amorphous Ge<sub>13</sub>Te<sub>67</sub>Se<sub>20</sub> (at.%) was studied in ML-r2SCAN+D3 (remark: a learned potential made the glass), where its energy of formation equals 0.05 eV/atom.
orthorhombic Co<sub>2</sub>Si (100) on cubic GeTe (111) was studied in ML-r2SCAN+rVV10 with HSE06 band edges (remark: this method failed a lab check), where its electron injection barrier equals 0.24 eV.
Au7 Pd5 (No. 44) was studied in ML-r2SCAN, quasi-harmonic to first order, where its average linear CTE at 300 K (r2SCAN) equals 13.3 ppm/K.
Within ML-r2SCAN, Ag2 Nd1 S3 Tl1 (No. 62) is found to have an optical dielectric constant of 7.71.
Within ML-r2SCAN, ScAu3 (Pmmn) is found to have a shear elastic modulus of 40.3 GPa.
Li1 Se2 Tl1 (No. 122) was studied in ML-r2SCAN+rVV10, where its shear elastic modulus equals 12.8 GPa.
Cd4 Na3 S8 V1 (No. 81) was studied in ML-HSE06, where its predicted electronic band gap equals 1.68 eV.
Within ML-HSE06, Na2ZnBSe3Br (Pmn21) is found to have a predicted electronic band gap of 3.29 eV.
Within ML-r2SCAN with HSE06 band edges, Sb on Sn's site in Na2MnSn2S6 (C2/m) (remark: further charges may be stable) is found to have a (1+/0) level relative to the valence band maximum of 1.09 eV.
Within ML-r2SCAN+rVV10 with HSE06 band edges, P63/mmc CuScO2(11-22) on Fd-3m Ge(100) is found to have a valence band step from Ge to CuScO<sub>2</sub> of -1.69 eV.
Within ML-r2SCAN with HSE06 band edges, c-BN (110) covered by ScZn (remark: this method failed a lab check) is found to have an electron injection barrier of 3.23 eV.
The (10-10) surface of MoHg3 (P63/m) was studied in ML-PBEsol, where its work function equals 4.29 eV.
Within ML-r2SCAN, DyGaTeO2 (I4/mmm) (remark: 4f levels left out) is found to have a predicted electronic band gap of 0.56 eV.
Pa1 Rb3 S4 (No. 13) was studied in ML-r2SCAN, where its predicted electronic band gap equals 2.03 eV.
Within ML-r2SCAN, O10 Pb2 Sr2 Ti3 (No. 42) (for T = 300 K) is found to have a lattice thermal conductivity κ<sub>l</sub> in the absence of isotopic disorder of 2.22 W/mK.
Within ML-r2SCAN, Zr4ScMo7N4 (P4mm) is found to have a bulk resistivity at room temperature of 22.9 μΩ-cm.